According to ML-r2SCAN+rVV10 with HSE06 band edges, the Ti2CCl2/1L PbI2 contact (remark: this method failed a lab check) has an n-type SBH of 0.6 eV.
At the ML-r²SCAN level, the (11-21) surface of ScNiSi [P-62m] shows a surface energy σ of 1.7 J/m².
At the ML-r2SCAN+rVV10 level, amorphous Si61La31Pb8 oxide (remark: a learned potential made the glass) shows a density (d) of 4.3 g/cm^3.
At the ML-r²SCAN level, Ca3Fe3Si8P14 [P2/m] shows a static dielectric constant of 20.
At the ML-r2SCAN+rVV10 level, Fe(110)/Ta-terminated TaN(10−12) (tungsten carbide structure) (remark: this method failed a lab check) shows an ideal work of separation of 4.3 J/m².
According to ML-r2SCAN+rVV10, a film of PrHg(100) on ScVO4(110) (remark: this method failed a lab check) has an ideal work of separation of 2.4 J/m².
At the ML-r2SCAN+rVV10 level, P42/mnm IrO2(100) on R-3m AgInO2(01-12) (remark: this method failed a lab check) shows an ideal work of separation of 1.6 J/m².
According to ML-r2SCAN+rVV10, SiSb glass (atomic ratio Si:Sb = 83:17) (remark: a learned potential made the glass) has a density (d) of 3.9 g/cm^3.
According to ML-r2SCAN+rVV10 with HSE06 band edges, Sr2Ta2O7(010) covered by NdOCl(001) (remark: 4f levels left out) has a barrier height for holes going from the film to the substrate of -0.3 eV.
According to ML-r²SCAN, CrPt6Ag [P4/mmm] has a heat of formation of -0.2 eV atom⁻¹.
According to ML-HSE, Ru2Ni5Pt2 [P-6m2] has an estimated E_gap of 0.0 eV.
At the ML-GGA-PBEsol level, a neutral Mg vacancy in Mg3Au6Pt [P21/m] (Mg-rich) shows a formation energy of 1.9 eV.